Machine-learning estimates for possibly hypothetical materials (not simulated directly):

W3Ti on amorphous Al2O3 by ML-DFT-r2SCAN (remark: a learned potential made the glass; this method failed a lab check) → gate electrode EWF 3.87 eV